Estimated by a model fitted to DFT

With ML-HSE06, we obtain for the As interstitial, q = +5 in LaAlO3 [R-3c] (rhombohedral) an activation energy for migration of 2.64 eV. Calculations on F on interstitial sites in charge state +1 in SiC [F-43m] (3C) with estimated r2SCAN yield an activation energy for migration of 2.35 eV. Calculations on Cr(i) in the 0 charge state in monoclinic ZrO2 with ML-predicted r2SCAN yield an activation energy for migration of 2.39 eV. Calculations on sodium hopping via vacancies in YOF [R-3m] (rhombohedral, on Y's site, paired with a vacancy of Y, charge -5) with ML-estimated r2SCAN yield a hopping barrier for long-range diffusion of 2.65 eV.